## TaSi2(0001) deposited on ZnO(0001)A
ML-r²SCAN+rVV10 results
remark: this method failed a lab check
interfacial work of separation: 2.84 J m⁻²

## VRh3(100) deposited on BAs(110)
ML-r²SCAN+rVV10 results
remark: this method failed a lab check
interfacial work of separation: 3.54 J m⁻²

## Ba2PCl(0001) deposited on ZrS2(0001)
ML-r²SCAN+rVV10 results
remark: this method failed a lab check
interfacial work of separation: 0.34 J m⁻²

## Ir(111) deposited on P2SO6(001) [P21212]
ML-r²SCAN+rVV10 results
remark: this method failed a lab check
interfacial work of separation: 0.40 J m⁻²

## NbGa3(001) deposited on cubic CuI(100), fit 2
ML-r²SCAN+rVV10 results
remark: this method failed a lab check
interfacial work of separation: 1.19 J m⁻²

## tetragonal MoO2(100) deposited on InSe(0001) [P63/mmc], fit 2
ML-r²SCAN+rVV10 results
remark: this method failed a lab check
interfacial work of separation: 0.18 J m⁻²

## MgPd(110) deposited on GaSb(100)
ML-r²SCAN+rVV10 results
remark: this method failed a lab check
interfacial work of separation: 1.63 J m⁻²

## La2O2Te(101) deposited on Cs2PtC2(10-10)
ML-r²SCAN+rVV10 results
remark: this method failed a lab check
interfacial work of separation: 0.66 J m⁻²

## Im-3m Na(110) on I-42d ZnGeAs2(110)
ML-r²SCAN+rVV10 results
remark: this method failed a lab check
interfacial work of separation: 1.12 J m⁻²

## TiSi2(001) [Fddd] deposited on rhombohedral LaAlO3(01-12), fit 3
ML-r²SCAN+rVV10 results
remark: this method failed a lab check
interfacial work of separation: 1.46 J m⁻²

## SiTe2(0001) deposited on SrV2O6(100)
ML-r²SCAN+rVV10 results
remark: this method failed a lab check
interfacial work of separation: 0.17 J m⁻²

## FeCo(110) deposited on LiF(100)
ML-r²SCAN+rVV10 results
remark: this method failed a lab check
interfacial work of separation: 0.44 J m⁻²

## Pm-3m LiTl(100) on I-42m Cu2CdSiTe4(001)
ML-r²SCAN+rVV10 results
remark: this method failed a lab check
interfacial work of separation: 1.06 J m⁻²

## Cu3NbS4(100) deposited on CaO(100)
ML-r²SCAN+rVV10 results
remark: this method failed a lab check
interfacial work of separation: 0.85 J m⁻²

## NaMgF3(001) deposited on SrZn2P2(0001)
ML-r²SCAN+rVV10 results
remark: this method failed a lab check
interfacial work of separation: 0.60 J m⁻²

## Co2B(101) deposited on Bi2TeO6(010)
ML-r²SCAN+rVV10 results
remark: this method failed a lab check
interfacial work of separation: 2.38 J m⁻²